ML-r2SCAN with HSE06 band edges gives a Cl self-interstitial in tetragonal ordered Cs0.5Rb0.5ClF in I4mm, #107 (in the growth limit that most favours this defect) (remark: further charges may be stable) a midgap formation energy of 1.09 eV.
an ML model of the study of a defect (r2SCAN, against HSE06's band edges) predicts that Ca in an interstitial position in cubic Si(CN2)2 in Pn-3m, #224 (remark: further charges may be stable) has a ΔH_f of the defect at E_F = E_VBM + E_g/2 in its most favorable growth limit of 3.07 eV.